# ML estimates (not first-principles results)

Crystal  Functional  Interface energy [J/m²]
interface between Ir2Si and InGaP2 (110)  ML-r2SCAN  0.69